These calculated values have been blurred a little, so none is exact.

Within the approximate r²SCAN approximation, the impurity segregation energy (interface minus bulk AlAs) for H as an interstitial at the interface of AlAs on GaAs(001) (1.56×10¹⁴ per cm²) (remark: a nearly equal site gives another shift) takes the value -0.03 eV.
[approximate HSE] The impurity segregation energy (interface minus bulk Si$_{0.5}$Ge$_{0.5}$) for the Si$_{0.5}$Ge$_{0.5}$/Si(111) interface containing F interstitials (1.95 × 10¹⁴ atoms per square centimeter) (remark: the alloy is an ordered stand-in) is about 0.0 eV.
Note that the approximate PBE0 (4+/2+) thermodynamic transition level above the valence band edge for N on O's site in beta-Ga2O3 (C2/m) is 1.63 eV.
With exchange and correlation described by approximate HSE, the change in the band discontinuities ΔE$_v$ and ΔE$_c$ (In$_{0.5}$Al$_{0.5}$As minus InP) for Bi incorporated on As or P sites at the In$_{0.5}$Al$_{0.5}$As/InP(001) heterojunction interface (1.43 × 10¹⁴ atoms per square centimeter) is about -0.02 eV.
For the valence-edge offset (barrier for holes from the semiconductor into the insulator) for the amorphous Ta$_{0.9}$Nb$_{0.1}$O$_{2.5}$/Si heterojunction (remark: a learned potential made the glass; this method failed its lab check), the approximate r2SCAN with hybrid band edges value is 4.1 eV.
For C on O's site next to P on Si's site in alpha-quartz SiO2 (P3221) (remark: the host may rearrange around C_O–P_Si(+3); C_O–P_Si(+3) may not be converged), the (3+/1+) thermodynamic transition level above the valence band edge expected from approximate r²SCAN is about -0.5 eV.
Q: What is the approximate r2SCAN+rVV10 with HSE06 band edges valence band discontinuity ΔE$_v$ (positive if higher in the film) for CdZnTe$_2$(100) [zincblende (110)] on top of tetragonal ZrO$_2$(100)? A: about 3.86 eV.
The approximate r²SCAN value of the highest saddle-point energy for solute jumps for Au-vacancy-assisted migration of Au-site Al in fcc Au is 0.2 eV.
For Br as an interstitial at the interface of Si on Si0.75Ge0.25(001) (0.83×10¹⁴ per cm²) (remark: the alloy is an ordered stand-in), approximate r²SCAN gives the dopant segregation energy (interface minus Si bulk) as about -0.04 eV.
Note that the approximate r²SCAN (1-/2-) thermodynamic transition level above the valence band edge for the complex formed by Y incorporated on the Al sublattice and a vacancy on the Al sublattice ($\mathrm{Y_{Al}}$–$\mathrm{V_{Al}}$) in wurtzite AlN (remark: Y_Al–v_Al can rearrange into a lower defect) is about 1.8 eV.
Result for antimony replacing silicon at site 3 (surrounded by 4 Ti and 2 Si) in atomic plane 1 of sample 7 of an amorphous Ti$_{0.50}$Si$_{0.50}$ contact on silicon, approximate r2SCAN (VASP, unrelaxed) level, electron SBH shift: about -0.1 eV.
For the E$_{bind}$ of the vacancy-impurity complex (attractive if > 0) of Ge migration by the vacancy mechanism in Ir (Fm-3m, fcc, on Ir's site, paired with a vacancy of Ir), approximate r²SCAN yields 0.3 eV.
Next is In-vacancy-assisted migration of In-site Sc in bixbyite In$_2$O$_3$ (q=-3), where approximate HSE puts the highest saddle-point energy for solute jumps at about 2.4 eV.
The approximate HSE prediction for the (2+/0) thermodynamic transition level above the valence band edge of As on Si's site next to interstitial F in diamond cubic Si (Fd-3m) is about 0.26 eV.
Based on approximate r²SCAN, the (2+/1+) thermodynamic transition level above the valence band edge for the complex formed by N incorporated on the O sublattice and Zn incorporated on the In sublattice ($\mathrm{N_{O}}$–$\mathrm{Zn_{In}}$) in c-In$_2$O$_3$ is estimated at about 1.6 eV.
The approximate r2SCAN+rVV10 with HSE06 band edges functional places the conduction band discontinuity ΔE$_c$ (positive if higher in the top layer) for the 2D heterostructure HfSSe/WSSe at about -1.5 eV.
Checked the approximate HSE (0/2-) thermodynamic transition level below the conduction band edge for the complex formed by N incorporated on the O sublattice and N incorporated on the O sublattice ($\mathrm{N_{O}}$–$\mathrm{N_{O}}$) in theta-Al$_2$O$_3$ and got 3.0 eV.
For TiCr$_2$/BeTe(110) (remark: this method failed its lab check), the approximate r2SCAN with HSE06 band edges n-type barrier height is about 0.8 eV.
